{"formula": "K3Ca2PaSe6", "sg": "C2/m", "case": "(001) surface, from the bulk band edges", "xc": "ML-r2SCAN+rVV10", "ionization energy [eV]": 3.03}
{"formula": "ZnSr2O2Se(10-14) surface", "sg": "R3m", "case": "from the bulk band edges", "xc": "ML-HSE06", "ionization energy [eV]": 4.74}